Estimated by a model fitted to DFT

formula & space group & case & method & result \\
\hline
4H-SiC & - & Cl on Si's site next to interstitial Cl & ML-predicted HSE06 & stabilization energy of the pair in Cl_Si(0) + Cl_i(+1) → Cl_Si–Cl_i(+1) 1.87 eV \\
HfZrO4 & Pc & Li on the Hf sublattice as a nearest neighbour of Ti at a site normally held by Hf, an ordered alloy & ML-HSE06 & binding energy with pair and constituents neutral 0.36 eV \\
polar orthorhombic HfO2 & - & Hf vacancy and a single Hf vacancy side by side & ML-HSE06 & charge-neutral pair binding energy 1.51 eV \\
bulk 2H-WS2 & - & nearest-neighbour pair of substitutional Re on the W site and an interstitial Cu atom & ML-estimated HSE06 & equilibrium binding energy at the valence band's top -0.45 eV \\
beta-Si3N4 & P63/m & complex of S replacing a N atom and an extra, interstitial H atom & ML-HSE06 & binding energy with the Fermi level at the conduction band's bottom -0.27 eV \\
alpha-quartz SiO2 & - & C on the O sublattice as a nearest neighbour of the Be_i defect & ML-predicted HSE06 & fixed-charge binding energy for C_O(0) + Be_i(0) → C_O–Be_i(0) 4.39 eV \\
zircon (ZrSiO4) & - & W substituting for Zr beside a Li_Zr substitution & estimated HSE06 & neutral complex dissociation energy 5.76 eV \\
wurtzite GaN & - & O_N substitutional defect as a nearest neighbour of a single Mn interstitial & ML-estimated HSE06 & complex binding energy for total charge +1 0.13 eV \\
diamond cubic Si & Fd-3m & Ga_Si-Zr_Si pair & ML-predicted HSE06 & binding energy of the 0 complex 0.47 eV \\
wurtzite AlN & - & nearest-neighbor pair of a tin atom occupying an aluminum site and a germanium atom occupying an aluminum site & ML-estimated HSE06 & pair binding energy for a Fermi level at the conduction band's bottom 0.37 eV \\